* TiSiO4 (I41/amd), (101) surface: ML-DFT (r2SCAN) mean in-plane tensile surface stress 0.40 N/m
* glassy Hf$_{0.55}$Si$_{0.24}$Zr$_{0.21}$O$_{1.607}$N$_{0.262}$: ML-r2SCAN with HSE06's shift (remark: a learned potential made the glass; this method failed a lab check) refractive index (633 nm) 2.081
* Sc2Ni9In (P4/mmm): ML-DFT (r2SCAN) DOS at E$_F$ 0.681 per eV per atom
* OTe$_2$Tl$_2$ (C2/m, no. 12): ML-r2SCAN+rVV10 shifted to the HSE06 gap n(0) 3.64
* AmLi$_2$O$_8$RbV$_2$ (P$\bar{3}$m1, no. 164): ML-DFT (r2SCAN) cohesive energy of the solid 5.42 eV/atom
* Bi$_8$Co$_4$Hg$_3$O$_{24}$Zn (R3, no. 146): ML-r2SCAN+U+rVV10 V/N 12.7 Å3/atom
* AtKO$_6$P$_4$ (C2/m, no. 12): ML-r2SCAN+rVV10 splitting of the top two valence bands 0.871 eV
* Y8Np3In21Ir6 (Fm-3m): ML-DFT (r2SCAN) cohesive energy of the solid 4.27 eV/atom